Approximate values from a learned model (not first-principles results).

When Sr5Lu2Sc5OsO18 (P-3m1) is calculated with ML-HSE06, the predicted E_gap is 2.5 eV.
We ran ML-HSE06 on AcZn2AsP2N2 (P-1) and found that its predicted E_gap is 1.1 eV.
We ran ML-HSE06 on CaMnO2 (Pnma) and found that its predicted E_gap is 3.3 eV.
When Sr2Ti3O8 (Pmmn) is calculated with an ML model of an optimally tuned hybrid with spin-orbit coupling, the predicted E_gap is 4.7 eV.